None of the values below was calculated or measured; each is a machine-learned estimate of what the named method would yield. Some random noise has been added.

When a substitutional Al atom at the interface that Ge(001) forms with YGe (CrB type) (remark: an idealized interface) is treated with ML-predicted DFT-r2SCAN, the interface segregation energy (referenced to the dopant inside the semiconductor, negative if the best interface site attracts it) is about -0.60 eV.
For an arsenic substitutional on hafnium paired with the ruthenium interstitial (As_Hf–Ru_i) in hafnon (HfSiO4), ML-predicted DFT-HSE06 gives the E_bind (neutral pair from neutral constituents, isolated defects minus complex) as 3.3 eV.
The short answer is that the ML-predicted DFT-HSE06 binding energy for neutral pair from neutral constituents (positive means attraction) for C on O's site next to Mo on Si's site in Si2N2O (Cmc21) is 3.6 eV.
For Pd on Ge's site next to S on Ge's site in diamond-cubic Ge (Fd-3m), ML-predicted DFT-HSE06 gives the binding energy (neutral pair from neutral constituents, positive if bound) as about 2.0 eV.
Our ML-predicted DFT-r2SCAN estimate of the relaxed separation energy per unit area for TiN(001) on LaPO4(010) with 0.50 ML of Ti where the two meet (remark: not checked against measurements) is about 0.78 J/m^2.
In the ML-predicted DFT-r2SCAN description of substitutional Sn on the Ge site at the interface between PdCu and Ge(001) (remark: an idealized interface), the best-site segregation energy is -0.5 eV.
We report the ML-predicted DFT-r2SCAN segregation energy per atom (most stable interface position minus a position inside the semiconductor) for the Mg-on-Si substitution at the interface that SiGe(110) forms with Ni2Si (remark: an idealized interface) as -2.0 eV.
Method: ML-predicted DFT-HSE06; property: binding energy of the complex for neutral defects (positive means attraction); structure: Al on Si's site next to interstitial F in diamond cubic Si (Fd-3m); value: 1.63 eV.
Evaluating the relaxed separation work for Pt(111) on rutile-structured TiO2(110) with Mn impurities at 9.1e14 cm⁻² trapped beneath the film (remark: not checked against measurements) with ML-predicted DFT-r2SCAN gives about 2.0 J/m^2.
The ML-predicted DFT-HSE06 prediction for the pairing energy (isolated defects minus complex) for neutral defects of the complex formed by Ti at an interstitial site and P at a substitutional site in α-Ge is about 0.7 eV.
The ML-predicted DFT-HSE06 data give the Eb (energy released on pairing) for neutral defects for Ru incorporated on the Sc sublattice neighboring Bi incorporated on the O sublattice in cubic scandium(III) oxide (Ia-3, #206) as about 2.3 eV.
